Estimates for ideal, clean interfaces

With ML-predicted r2SCAN+rVV10, we obtain for hexagonal Hf5Ge3(0001)/cubic lanthanum dihydride (111) a W_sep of 1.8 J/m2. Calculations on a film of sodium(110) on anatase-type titanium dioxide (001) with ML-predicted r2SCAN+rVV10 (remark: this method failed a lab check: a work of adhesion's change between two substrates) yield a W_sep of 1.3 J/m2. With ML-predicted r2SCAN+rVV10, we obtain for cubic bismuth stannate (110)/cubic barium fluoride (110) a W_sep of 0.6 J/m2. Calculations on hexagonal nickel arsenide (10-10)/monoclinic HgCdO2(100) with ML-predicted r2SCAN+rVV10 (remark: this method failed a lab check: work of separation) yield a W_sep of 0.7 J/m2. Calculations on P63/mmc Hf(0001) on I4/mmm Sr2TiO4(001) with ML-predicted r2SCAN+rVV10 (remark: this method failed a lab check: work of separation) yield a W_sep of 1.6 J/m2. With ML-predicted r2SCAN+rVV10, we obtain for Pm-3m LuPd(110) on P63/mmc CuS(0001) a W_sep of 2.7 J/m2. Calculations on trigonal magnesium chloride (0001)/antifluorite potassium telluride (111) with ML-predicted r2SCAN+rVV10 yield a W_sep of 0.2 J/m2. Calculations on γ′-Cu3Al(100)/cubic LaNi2(111) with ML-predicted r2SCAN+rVV10 yield a W_sep of 2.7 J/m2. Calculations on cubic cadmium fluoride (110)/orthorhombic potassium aurate (011) with ML-predicted r2SCAN+rVV10 yield a W_sep of 0.8 J/m2. Calculations on Fm-3m PtSn2(111) on F-43m GaAs(111)B with ML-predicted r2SCAN+rVV10 (remark: this method failed a lab check: work of separation) yield a W_sep of 1.3 J/m2. Calculations on tetragonal tin(101)/antiperovskite Sr3BiN(110) with ML-predicted r2SCAN+rVV10 (remark: this method failed a lab check: work of separation) yield a W_sep of 1.2 J/m2. Calculations on cubic TmAu(111)/zinc-blende zinc telluride (110) with ML-predicted r2SCAN+rVV10 (remark: this method failed a lab check: work of separation) yield a W_sep of 1.5 J/m2. With ML-predicted r2SCAN+rVV10, we obtain for hexagonal tantalum diboride (10-12)/cubic AuZn(100) a W_sep of 3.6 J/m2. With ML-predicted r2SCAN+rVV10, we obtain for fcc aluminum(110)/tetragonal neodymium oxytelluride (103) (remark: this method failed a lab check: work of separation) a W_sep of 1 J/m2. With ML-predicted r2SCAN+rVV10, we obtain for a film of copper(111) on V-terminated trivanadium silicide (001) (remark: this method has passed no lab check, and failed one on pairs that react) a W_sep of 3.2 J/m2. Calculations on orthorhombic scandium monogermanide (111)/titanium dioxide (100) [P42/mnm] with ML-predicted r2SCAN+rVV10 (remark: this method failed a lab check: work of separation) yield a W_sep of 1.2 J/m2. With ML-predicted r2SCAN+rVV10, we obtain for Zr(0001) on SrO(001) (rock salt structure) (remark: this method failed a lab check: a work of adhesion's change between two substrates) a W_sep of 1.4 J/m2. Calculations on α-Ga(100)/monoclinic titanium monoxide (20-1) with ML-predicted r2SCAN+rVV10 yield a W_sep of 1.9 J/m2. With ML-predicted r2SCAN+rVV10, we obtain for I4/mmm Pt2Si(100) on P63/mmc Ti2AlN(0001) a W_sep of 4.8 J/m2. Calculations on cubic beryllium selenide (110)/tetragonal copper gallium sulfide (110) with ML-predicted r2SCAN+rVV10 yield a W_sep of 1.4 J/m2. Calculations on tetragonal TiGa3(001)/hexagonal Ti2InN(0001) with ML-predicted r2SCAN+rVV10 yield a W_sep of 4.3 J/m2. Calculations on tetragonal CoPt(001)/hexagonal lanthanum fluoride selenide (10-10) with ML-predicted r2SCAN+rVV10 (remark: this method failed a lab check: work of separation) yield a W_sep of 0.6 J/m2. With ML-predicted r2SCAN+rVV10, we obtain for I41/amd YSi2(001) on P-4m2 AlInAs2(001) [zincblende (100)] (remark: this method failed a lab check: work of separation) a W_sep of 1.3 J/m2. With ML-predicted r2SCAN+rVV10, we obtain for cubic MgAu(110)/trirutile zinc antimonate (100) (remark: this method failed a lab check: work of separation) a W_sep of 2.2 J/m2. With ML-predicted r2SCAN+rVV10, we obtain for ferroelectric orthorhombic hafnium oxide (100)/cubic thallium bromide (100) a W_sep of 0.2 J/m2. With ML-predicted r2SCAN+rVV10, we obtain for P42/mnm MgF2(100) on R-3m CdCN2(01-12) a W_sep of 0.5 J/m2. Calculations on hexagonal tungsten disulfide (0001)/monoclinic arsenic trisulfide (010) with ML-predicted r2SCAN+rVV10 yield a W_sep of 0.3 J/m2. Calculations on Fe(110) on Nb2C(01−11) (anti-CdI2 structure) with ML-predicted r2SCAN+rVV10 (remark: this method has passed no lab check, and failed one on pairs that react) yield a W_sep of 4.2 J/m2. Calculations on P63/mmc Tc(0001) on I-42m V3S(101) with ML-predicted r2SCAN+rVV10 yield a W_sep of 4.4 J/m2.